Estimated by a model fitted to DFT

Q: What does ML-predicted DFT-HSE06 give for B on Hf's site next to C on O's site in HfO2 [Pca21] (remark: shallow levels aren't counted)?
A: The (+3/+1) charge transition level above the VBM is 3.36 eV.

Q: What does ML-DFT-HSE06 give for a defect pair of P incorporated on the Si sublattice and Mg incorporated on the Si sublattice in zinc-blende SiC?
A: The binding energy (positive if bound) for Mg_Si⁻² + P_Si⁺¹ -> (Mg_Si–P_Si)⁻¹ is 1.02 eV.